Surrogate-model predictions

## monoclinic zirconia, niobium at the zirconium position neighboring selenium at the oxygen position (Nb_Zr–Se_O)
ML-HSE06 results
binding energy (positive if they attract) (Fermi level at the host's own trapped hole's level): -0.47 eV

## 4H-silicon carbide (space group P6_3mc, no. 186), selenium at the carbon position neighboring an interstitial hydrogen atom (Se_C–H_i)
ML-HSE06 results
binding energy (positive if they attract) (Se_C(+2) + H_i(-1) → Se_C–H_i(+1)): 1.6 eV

## monoclinic hafnium oxide, nitrogen at the oxygen position neighboring phosphorus at the hafnium position (N_O–P_Hf)
ML-predicted HSE06 results
binding energy (positive if they attract) (N_O(+5) + P_Hf(+1) → N_O–P_Hf(+6)): 0.86 eV

## diamond cubic silicon (space group Fd-3m, no. 227), sulfur at a substitutional site neighboring zirconium at a substitutional site (S_Si–Zr_Si)
ML-estimated HSE06 results
binding energy (positive if they attract) (S_Si(+2) + Zr_Si(0) → S_Si–Zr_Si(+2)): 0.78 eV

## wurtzite aluminum nitride (space group P6_3mc, no. 186), iron at the aluminum position neighboring tantalum at the aluminum position (Fe_Al–Ta_Al)
surrogate HSE06 results
binding energy (positive if they attract) (Fermi level at mid-gap): 0.85 eV

## α-gallium nitride, oxygen at the nitrogen position neighboring a native gallium interstitial (O_N–Ga_i)
ML-HSE06 results
binding energy (positive if they attract) (Fermi level at the valence band's top): -1.9 eV

## low quartz (silica), sodium at the silicon position neighboring an interstitial fluorine atom (Na_Si–F_i)
estimated HSE06 results
binding energy (positive if they attract) (Fermi level at the conduction band's bottom): -1.2 eV